| Formula | Symmetry | Case | Method | Remark | Result |
|---|---|---|---|---|---|
| a-Al0.63La0.19W0.18O1.77 | - | - | ML-r²SCAN+rVV10 | a learned potential made the glass | Young's modulus 96 GPa |
| monoclinic Sr2ZnBiP | P21/m | As(Bi) center | ML-hybrid DFT (HSE06) | further charges may be stable | ε(0/1-) − E_v 1.08 eV |
| (100) tetragonal Zr4Pt surface | I4/mmm | - | ML-DFT (r2SCAN) | - | specific surface energy 1.81 J/m2 |
| GaAs0.375P0.5Sb0.125/Al0.0625Ga0.9375As0.6875P0.3125 heterojunction, strained to GaAs (001) | - | - | ML-HSE06+SOC | this method failed a lab check | CBM of Al0.0625Ga0.9375As0.6875P0.3125 relative to GaAs0.375P0.5Sb0.125 -0.06 eV |
| LaCu2 on GaN(000-1) | - | - | ML-r²SCAN with HSE06 band edges | this method failed a lab check | barrier height Φ_Bn 1.05 eV |
| Ag(001) on Li-ended LiAlO2(101) (γ-LiAlO2 structure) | - | - | ML-r²SCAN+rVV10 with HSE06 band edges | - | barrier height Φ_Bn 2.90 eV |
| NaInSe2(10-14) with a Cu(111) overlayer | - | - | ML-r²SCAN+rVV10 with HSE06 band edges | this method failed a lab check | barrier height Φ_Bn 0.02 eV |
| Sn | Fm-3m | dilute Si solute | ML-DFT (r2SCAN) | - | enthalpy of solution from the pure element 1.03 eV |
| (211) cubic MoCr22C6 surface | Fm-3m | - | ML-DFT (r2SCAN) | - | electron work function 4.15 eV |
| orthorhombic ZnGaAlO4 | Imma | Ni(i) center | an ML model of the study of a defect (r²SCAN, against HSE06's band edges) | further charges may be stable | mid-gap defect formation energy in the most favourable chemical-potential limit 3.06 eV |
| tetragonal Ti2BSb3 | P-4m2 | - | ML-DFT (r2SCAN) | - | unscreened plasma frequency 3.66 eV |
| monoclinic MnCd5O6 | C2/m | at 300 K | ML-DFT (r2SCAN) | - | lattice contribution to thermal conductivity in the isotopically pure limit 5.7 W/mK |